# Properties predicted by machine learning

[ML-r²SCAN with HSE06 band edges] Ge (111)–ScNi interface (remark: this method failed a lab check): n-type Schottky barrier = 0.3 eV
[ML-r²SCAN with HSE06 band edges] TaSn2 on GaN(10-10) (remark: this method failed a lab check): n-type Schottky barrier = 0.9 eV